compound  space group  case  theory  remark  result
monoclinic RbNa6CaSb2P  Cc, no. 9  -  ML-r2SCAN+rVV10  -  conduction-band effective mass 0.17 m0
triclinic Al11O15N  P1, no. 1  (001) surface plane  ML-DFT (r2SCAN)  -  surface energy 1.7 J m⁻²
P4/mmm TaRu(101) on Fm-3m NdN(100)  -  -  ML-r2SCAN+rVV10 with HSE06 band edges  this method failed a lab check; 4f levels left out  electron Schottky barrier -0.4 eV
TlCaS  P3m1  -  ML-r2SCAN+rVV10  -  modulus of rigidity 17 GPa
Rb3SmSb2  Ibam  -  ML-r2SCAN+rVV10  without LO-TO splitting  highest optical phonon frequency at Γ 160 cm^-1
a-Ge–As–Te–Se (21 at.% Ge, 24 at.% As, 46 at.% Te and 9 at.% Se)  -  -  ML-r2SCAN+D3  a learned potential made the glass  formation energy 0.1 eV atom⁻¹
interface between CuAu(101) and LiCl(001)  -  -  ML-r2SCAN+rVV10  this method failed a lab check  W_sep 0.4 J m⁻²
largely disordered ReTl deposited on amorphous Al2O3, with 4.5 interfacial O atoms per nm²  -  -  ML-DFT (r2SCAN)  a learned potential made the glass  unrelaxed W_ad 1.5 J m⁻²
Fr3KLi6Hf2Te9  F222  -  ML-r2SCAN and r2SCAN+rVV10  -  ε(0) 8
a-Si0.198C0.76N0.042:H (4 at.% H, 2.060 g/cm3)  -  -  ML-r2SCAN+rVV10  a learned potential made the glass  formation energy 0.4 eV atom⁻¹
triclinic KLi2Zn3GeBr11  P-1, no. 2  -  ML-r2SCAN+rVV10  without LO-TO splitting  highest optical phonon frequency at Γ 307 cm^-1
tetragonal Ga2MoO6  P42/mnm, no. 136  -  ML-DFT (r2SCAN)  -  average linear thermal expansion coefficient at 300 K 8 10⁻⁶/K
fcc Cu(111)/orthorhombic Ba3P4(110) interface  -  -  ML-r2SCAN+rVV10 with HSE06 band edges  this method failed a lab check  electron Schottky barrier 0.4 eV
orthorhombic Sr2Ga2O5  Ima2, no. 46  (010) surface plane  ML-r2SCAN+rVV10  -  surface energy 1.4 J m⁻²
cubic CuI(110) grown on wurtzite-derived Zn2PN3(100)  -  -  ML-r2SCAN+rVV10  this method failed a lab check  W_sep 0.4 J m⁻²
orthorhombic Yb3Mg2Si3  Cmcm, no. 63  (001) surface plane  ML-RPBE  -  adsorption energy of OH calculated with the RPBE functional -1.9 eV
a-Hf-Al-O-N (cation ratio Hf:Al = 85:15, N/(N+O) = 0.18)  -  -  ML-r2SCAN+rVV10  a learned potential made the glass  mass density ρ_m 9.0 g/cm^3
MoS2 monolayer/VS2 interface  -  -  ML-r2SCAN+rVV10  -  work per unit area to rigidly separate the interface 0.3 J m⁻²
a-Ge–Si–Sb–Se (9 at.% Ge, 7 at.% Si, 20 at.% Sb and 64 at.% Se)  -  -  ML-r2SCAN+D3  a learned potential made the glass  predicted bandgap without tail states 1.8 eV
MgInSn2Ir2  P2/c  -  ML-DFT (r2SCAN)  -  plasma energy 3.8 eV
monoclinic HfAl2Ag2Se3S3  P2, no. 3  (24-1) surface plane  ML-r2SCAN+rVV10  -  surface energy 0.5 J m⁻²
FeCo2Ga/GaN(10-10) Schottky contact  -  -  ML-r2SCAN with HSE06 band edges  this method failed a lab check  electron Schottky barrier 1.1 eV
ZnO/In0.1875Al0.8125N on ZnO(10−10)  -  -  ML-HSE06 + SOC  this method failed a lab check  valence-band edge of ZnO above that of In0.1875Al0.8125N 0.3 eV
trigonal InSbSe  P3m1, no. 156  Se-site vacancy, growth conditions most conducive to defect formation  ML-r2SCAN+rVV10 with HSE06 band edges  further charges may be stable  E_form (E_F at midgap) 1.4 eV
orthorhombic CuBS2  Pna21, no. 33  -  ML-DFT (r2SCAN)  -  isotopically pure average lattice thermal conductivity at 300 K (r2SCAN, BTE) 10 W/(m K)
Na2GeSe3  P21/c  Na migration by the interstitial mechanism, charge: 2, path: the easiest  ML-r2SCAN on a learned potential's paths  -  migration energy 0.2 eV
triclinic Bi2ZnF12  P-1, no. 2  (001) surface plane, from the bulk band edges  ML-r2SCAN+rVV10  -  ionization potential 11.1 eV
a-Si-B-O-N (cation ratio Si:B = 64:36, N/(N+O) = 0.68)  -  -  ML-r2SCAN+rVV10  a learned potential made the glass  mass density ρ_m 2.6 g/cm^3
rhombohedral LiErSe2  R-3m, no. 166  (10-11) surface plane, from the bulk band edges  ML-hybrid DFT (HSE06)  4f levels left out  ionization potential 5.7 eV
AgNbO3/YLuO3 on NdScO3(001)  -  -  an ML model of a dielectric-dependent hybrid + SOC  this method failed a lab check  conduction-band edge of YLuO3 above that of AgNbO3 3.8 eV
amorphous Si71Ca29 oxynitride with 34% N  -  -  ML-r2SCAN+rVV10  a learned potential made the glass  Young's modulus E 105 GPa
rhombohedral Y3In5O12  R3m, no. 160  (10-14) surface plane  ML-DFT (r2SCAN)  -  ionization potential 5.7 eV